Properties predicted by machine learning (not first-principles results).

Q: What does ML-r²SCAN give for LaNi3Rh2 [P6/mmm]?
A: The energy of formation is -0.26 eV/atom.

Task: estimate the ML-HSEsol result for CaPb15Te16 [Im-3m].
Answer: energy of formation -0.54 eV/atom

Q: What does ML-HSE give for ZnScMoS4 [Imma]?
A: The energy of formation is -1.33 eV/atom.

Task: estimate the ML-r²SCAN result for U4Ta2Si15Ge3 [Cm].
Answer: energy of formation -0.27 eV/atom